Machine-learning estimates for materials that may not exist

Q: What does ML-r²SCAN give for Cs4SnGeS6 [Cm]?
A: The electronic permittivity by r2SCAN is 3.5.